Learned estimates of DFT results for real and hypothetical materials (not first-principles results).

[ML-r2SCAN+rVV10 with HSE06 band edges] Pt3Sn(111)/CaTiO3(001) (orthorhombic perovskite type): n-type barrier height = 0.6 eV
[ML-r2SCAN+rVV10] Ag13Rb4 in R-3m, rhombohedral: formation energy = 0.1 eV/atom
[ML-r2SCAN] NaSr2SbO in I41/amd, (100) surface: E_vac − E_VBM = 2.4 eV
[ML-r2SCAN+rVV10 with HSE06 band edges] cubic Au(100) contact to tetragonal NdSF(001) (remark: this method failed a lab check; 4f levels left out): n-type barrier height = 0.0 eV